{"compound": "SrLa3Ag", "space_group": "P21/m, No. 11", "method": "ML-DFT (r2SCAN)", "width of hyperbolic range [eV]": 0.00}
{"compound": "CaMg3Ga2", "space_group": "Immm, No. 71", "method": "ML-DFT (r2SCAN)", "width of hyperbolic range [eV]": 0.00}
{"compound": "Y2Cu2Co", "space_group": "C2/c, No. 15", "method": "ML-DFT (r2SCAN)", "width of hyperbolic range [eV]": 0.00}
{"compound": "Zr4Ni9Pt2Au2", "space_group": "Cm, No. 8", "method": "ML-DFT (r2SCAN)", "width of hyperbolic range [eV]": 0.00}
{"compound": "Li3Pt9N5", "space_group": "Cmcm, No. 63", "method": "ML-DFT (r2SCAN)", "width of hyperbolic range [eV]": 0.02}
{"compound": "HfNb2P", "space_group": "Cmcm", "method": "ML-DFT (r2SCAN)", "width of hyperbolic range [eV]": 0.00}
{"compound": "Ag2Ru8Bi", "space_group": "C2/m", "method": "ML-DFT (r2SCAN)", "width of hyperbolic range [eV]": 0.00}
{"compound": "Sc3PdPtLi3", "space_group": "P-6", "method": "ML-DFT (r2SCAN)", "width of hyperbolic range [eV]": 0.00}